Values estimated by a neural network for possibly hypothetical materials (not calculations):

Task: estimate the ML-r²SCAN result for FeB4 on InAs(001).
Answer: interface energy 1.86 J/m2

Q: What does ML-HSE06 give for AgOTiN(0 0 1) in P21/m, monoclinic (from the bulk band edges)?
A: The ionisation energy is 5.00 eV.

Task: estimate the ML model of a learned potential result for amorphous Se63Si27Ge10.
Answer: mass density 3.31 g cm⁻³

Q: What does ML-r²SCAN give for PtSi in Cmcm?
A: The resistivity ρ at 300 K is 25.9 uOhm cm.

Q: What does ML-HSE06 give for BaHf2V3S8 in P-1?
A: The estimated band gap is 1.51 eV.

Task: estimate the ML-r²SCAN+rVV10 result for amorphous SiO2-Al2O3-P2O5 (molar ratio 86.4:10.2:3.4) (remark: a learned potential made the glass).
Answer: ΔE_f -2.95 eV atom⁻¹

Task: estimate the ML-r²SCAN result for ScZnNiIr3 intermetallic in C2/m, monoclinic.
Answer: Drude plasma frequency 3.44 eV

Task: estimate the ML-r²SCAN result for Mg13Cu15Be5 intermetallic in Cm, monoclinic.
Answer: formation energy from the elements -0.06 eV atom⁻¹